ML-r2SCAN predicts that MgAg12Y3 [P4/mmm, #123] has a formation energy of -0.20 eV per atom.

ML-r2SCAN+rVV10 gives amorphous H5Mo75N13O7 (ρ = 2.172 g/cm³) (remark: a learned potential made the glass) a Young's modulus of 195 GPa.

ML-r2SCAN gives ordered K0.5Cs0.5F [R-3m, #166] a bulk modulus of 27.9 GPa.

ML-r2SCAN predicts that Pb2HgPd [P-3m1, #164] has an estimated band gap of 0.00 eV.

ML-r2SCAN+D3 gives amorphous As8Ga5Sb10Se77 (remark: a learned potential made the glass) a formation energy of -0.06 eV/atom.

ML-r2SCAN+rVV10 gives monolayer α-In2Se3 (octahedral In down) on Pd(100) a unrelaxed work of separation of 2.12 J/m².

ML-r2SCAN gives a neutral La vacancy in OsLa3Si3 [C2/m, #12] (La-rich) a formation energy of 2.87 eV.

ML-r2SCAN with HSE06 band edges gives a film of NbPtSi on AlP(001) (remark: this method failed a lab check) an electron barrier of 0.79 eV.